Estimates, from a fitted model

For each compound: ML-estimated refraction index; ML-estimated high-frequency dielectric constant; ML-estimated shear modulus [GPa]
BeFeSiO4(OH) 1.86 3.4 67
Sn$_{3}$N$_{6}$W 2.88 7.4 89
K$_{4}$Li$_{2}$Be$_{4}$O$_{7}$ 1.60 2.5 30.3
Hg$_{2}$Pb$_{2}$Ge$_{2}$O$_{7}$ 2.19 4.7 22.0
magnesium selenate (MgSeO$_{4}$) 1.66 2.8 45.6
CaSeO$_{5}$H$_{2}$ 1.63 2.8 26.1
Na3Sc2V3S12 2.63 6.2 13.8
Li$_{2}$PtH$_{10}$O$_{8}$ 1.73 3.0 21.5